Estimates for ideal, clean interfaces

Crystal	Theory	Remark	Work of separation [J/m²]
ThRh3(110) (Pm-3m) deposited on Ti3AlC(111) (Pm-3m)	surrogate r2SCAN+rVV10	-	5.1
IrSi(011) (Pnma) deposited on Ge2ON2(110) (Cmc21)	surrogate r2SCAN+rVV10	this method failed a lab check: work of separation	2.46
LaCuO3(01-12) (R-3c) deposited on ZnS(100) (F-43m)	surrogate r2SCAN+rVV10	this method failed a lab check: work of separation	1.41
PtGe2(010) (Pnnm) deposited on In4Se3(010) (Pnnm)	surrogate r2SCAN+rVV10	this method failed a lab check: work of separation	0.59
InBi(001) (P4/nmm) deposited on HgPo(100) (Fm-3m)	surrogate r2SCAN+rVV10	-	0.56
P4/nmm LaOBr(001) on R-3m RbSmS2(0001)	surrogate r2SCAN+rVV10	-	0.18
Ir(110) (Fm-3m) deposited on GeO2(10-10) (P3121)	surrogate r2SCAN+rVV10	this method failed a lab check: work of separation	3.06
Dy(10-11) (P63/mmc) deposited on Ni2Ge(100) (Pnma)	surrogate r2SCAN+rVV10	-	3.26
BaGeO3(001) (P212121) deposited on BAs(110) (F-43m)	surrogate r2SCAN+rVV10	-	0.73
Ir2P(110) (Fm-3m) deposited on MoN(10-10) (P63mc)	surrogate r2SCAN+rVV10	-	3.42
LiPb(11-20) (R-3m) deposited on NiSi(011) (Pnma)	surrogate r2SCAN+rVV10	-	1.53
P-3m1 Ta2C(10-10) on P213 CoSi(100)	surrogate r2SCAN+rVV10	-	4.91